{"compound": "Sr3Al2Sb4", "space_group": "C2/c", "method": "ML-r²SCAN+SOC", "spin-orbit-induced spin splitting in the conduction band [meV]": 0.0}
{"compound": "SnAc3SrSb3O12", "space_group": "#11", "method": "ML-r²SCAN+SOC", "spin-orbit-induced spin splitting in the conduction band [meV]": 0.0}